Estimates for ideal, clean interfaces

Crystal; Theory; Remark; Result
I-42d AgAlS2(101) on Pbcn Rh2S3(001); ML-r²SCAN+rVV10; -; ideal work of separation (W_sep) 0.88 J/m^2
I4/mcm Cr5B3(101) on P4/mmm CoPt(001); ML-r²SCAN+rVV10; -; ideal work of separation (W_sep) 5.46 J/m^2
tetragonal TaP(001) grown on monoclinic TaS3(10-2); ML-r²SCAN+rVV10; -; ideal work of separation (W_sep) 3.01 J/m^2
P-43m Cu3NbSe4(100) on Fd-3m Ge(100); ML-r²SCAN+rVV10; -; ideal work of separation (W_sep) 0.79 J/m^2
tetragonal AgYTe2(001) grown on sillenite-type Bi12GeO20(100); ML-r²SCAN+rVV10; -; ideal work of separation (W_sep) 0.61 J/m^2
TaN(10-11) (P-62m) grown on tetragonal WO3(001); ML-r²SCAN+rVV10; this method failed a lab check: work of separation; ideal work of separation (W_sep) 1.72 J/m^2
Pm-3m SrMg(111) on Pm-3m LaB6(111); ML-r²SCAN+rVV10; -; ideal work of separation (W_sep) 1.8 J/m^2
cubic RuAl(110) grown on rhombohedral NiS(02-21); ML-r²SCAN+rVV10; -; ideal work of separation (W_sep) 2.79 J/m^2
Fm-3m LaSb(100) on Fm-3m CeO2(111); ML-r²SCAN+rVV10; this method failed a lab check: work of separation; ideal work of separation (W_sep) 1.09 J/m^2
cubic YZn(110) grown on orthorhombic Ca3VN3(100); ML-r²SCAN+rVV10; this method failed a lab check: work of separation; ideal work of separation (W_sep) 1.21 J/m^2
orthorhombic Nb2B3(010) grown on cubic AuZn(100); ML-r²SCAN+rVV10; -; ideal work of separation (W_sep) 4.22 J/m^2
Pm-3m TiTc(111) on Im-3m Mo(100); ML-r²SCAN+rVV10; -; ideal work of separation (W_sep) 5.65 J/m^2
Pm-3n Nb3Ge(100) on Pm-3m VTc(110); ML-r²SCAN+rVV10; -; ideal work of separation (W_sep) 4.42 J/m^2
tetragonal Ba2Nb5O9(001) grown on cubic Fe(110); ML-r²SCAN+rVV10; -; ideal work of separation (W_sep) 2.06 J/m^2
γ-Ca2GeO4(010) grown on tetragonal CuAlS2(110); ML-r²SCAN+rVV10; -; ideal work of separation (W_sep) 1.18 J/m^2
cubic SrF2(111) grown on cubic BeSe(111)A; ML-r²SCAN+rVV10; -; ideal work of separation (W_sep) 0.86 J/m^2
rhombohedral InF3(10-14) grown on orthorhombic RbO(011); ML-r²SCAN+rVV10; -; ideal work of separation (W_sep) 0.76 J/m^2
orthorhombic OsP2(101) grown on cubic SnF3(100); ML-r²SCAN+rVV10; -; ideal work of separation (W_sep) 0.72 J/m^2
F-43m VFeSb(100) on Fd-3m ZnGa2O4(100); ML-r²SCAN+rVV10; -; ideal work of separation (W_sep) 2.39 J/m^2
hexagonal YSi2(10-11) grown on trigonal Ge2Sb2Te5(0001); ML-r²SCAN+rVV10; this method failed a lab check: work of separation; ideal work of separation (W_sep) 0.53 J/m^2
cubic LaZn(110) grown on ζ-Fe2N-type W2C(010); ML-r²SCAN+rVV10; -; ideal work of separation (W_sep) 3.64 J/m^2
orthorhombic Cu2SnTe3(010) grown on tetragonal Ni3P(110); ML-r²SCAN+rVV10; -; ideal work of separation (W_sep) 1.36 J/m^2
Ce(111) coating on TiAl-terminated Ti3AlN(111) (antiperovskite structure); ML-r²SCAN+rVV10; this method has passed no lab check, and failed one on pairs that react; separation work 2.85 J/m^2
CrSi2-type NbGe2(10-10) grown on CuAu-type NbIr(100); ML-r²SCAN+rVV10; -; ideal work of separation (W_sep) 4.54 J/m^2
orthorhombic SrHfO3(010) grown on cubic BaSnO3(100); ML-r²SCAN+rVV10; -; ideal work of separation (W_sep) 3.13 J/m^2
fcc Cu(100) grown on cubic BeS(110); ML-r²SCAN+rVV10; this method failed a lab check: work of separation; ideal work of separation (W_sep) 1 J/m^2
Pmmn Cu3Al(021) on R-3c Ga2O3(0001); ML-r²SCAN+rVV10; this method failed a lab check: work of separation; ideal work of separation (W_sep) 1.91 J/m^2
Pnnm NiSb2(010) on Pmmn TaNi3(010); ML-r²SCAN+rVV10; -; ideal work of separation (W_sep) 2.9 J/m^2
hexagonal SrPd5(0001) grown on rhombohedral Pt3Te4(0001); ML-r²SCAN+rVV10; -; ideal work of separation (W_sep) 1.95 J/m^2
monoclinic NbAs2(20-1) grown on cubic TbHg(100); ML-r²SCAN+rVV10; -; ideal work of separation (W_sep) 2.94 J/m^2
P42/mnm RuO2(100) on Pnma SrRuO3(100); ML-r²SCAN+rVV10; -; ideal work of separation (W_sep) 2.43 J/m^2
body-centered cubic Li(100) grown on rhombohedral NaHoS2(0001); ML-r²SCAN+rVV10; this method failed a lab check: work of separation; ideal work of separation (W_sep) 1.05 J/m^2